Estimates, from a fitted model

Columns: ML-estimated bulk modulus [GPa]; ML-estimated formation enthalpy [eV atom⁻¹]; ML-estimated Young's modulus E [GPa]
Ag1 O2 Sb1 | 41.8 -0.99 45
Mn1 O4 P2 (P4_2/mbc) | 54 -2.13 68
Cr2 O6 Si1 Ti1 | 149 -2.76 220
cesium hexabromoselenate (Cs2SeBr6) | 14.1 -1.08 18
Ga2 K3 Li1 O6 | 57 -2.01 67
lead tetraiodide (PbI4) | 10.8 -0.32 15
CeGeO4 | 171 -2.84 170
Ge1 K1 N1 S1 | 44.4 -0.71 57
F1 Fe1 | 94 -1.75 90
H0.05Pt0.04Mg0.96Sb2 | 38.0 -0.25 45
V4Nb2O (Fd-3m) | 218 -0.66 200
Ti0.95Zr0.05C | 240 -0.97 450
Nb0.8Ti0.2 | 153 -0.05 90
Ga2 Ge1 W2 | 164 -0.06 230
Nd2 O12 Pb3 Yb4 (Pna2_1) | 105 -3.02 130
Fe2 O9 Pt3 | 196 -0.97 190
Cr3Ge2 | 116 -0.12 170
Li0.5Na0.5Tl | 26.4 -0.22 27
KVO2F2 | 32.2 -2.71 44
Al5 Cu4 Mn1 | 118 -0.21 160
Al2 K2 Li1 | 16.2 -0.03 21
I1 O4 Sm1 | 82 -1.93 90
Ca1 P6 | 40.9 -0.40 64
Fe3F0.5Se0.5 | 113 -0.37 120
Hf3 Nb1 Tl8 | 76 -0.05 90
Co1 Hf1 In5 | 88 -0.21 110
Na2 Ni1 O6 S2 | 45.5 -1.65 60
Ag2 Li1 | 63 -0.13 53
Ag2 Co1 O7 P2 | 73 -1.81 69
O10Li8 | 57 -1.45 90
Bi1 Yb1 | 56 -0.92 54
Cl11 Pb1 Sb2 Tl3 | 19.3 -1.05 20